Estimates, from a fitted model

# ML-estimated enthalpy of formation [eV/atom]; ML-estimated melting point [K]
NiIr₃ | 0.00 2100
BaMgO₂ | -2.96 1900
SmCoO2.8329S0.1491 | -2.64 1800
Ho₅As₃ | -1.35 2300
Pd₂SnFe | -0.40 1400
Sb₂S₂.₉Se₀.₁ | -0.28 800
Au₈Al₂₁ [I4₁/a, tetragonal] | -0.35 1100
NaN | -0.09 730
CdGeBi₂O₆ | -1.46 1200
Cd2O3 | -0.94 1300
Ni₉O₈ | -1.23 2200
KInSO | -1.47 1200
ReCs₂Br₆ | -1.27 910
SrH₂O₂ | -2.01 1000
InAg₂ | -0.05 830
Co₂BaO₄ | -1.87 1800
GaSmO₃ | -3.09 2000
Zr3YN5 | -1.86 2500
Zr₅N₃ | -1.58 2600
Co₂Mn₀.₉₅Fe₀.₀₅Ga | -0.30 1600
SnCrF₇ | -2.76 1000
Pt₂Ag₂EuF₁₂ | -2.00 810
IrMgBaSe₄ | -1.16 1300
CeC | -0.47 2100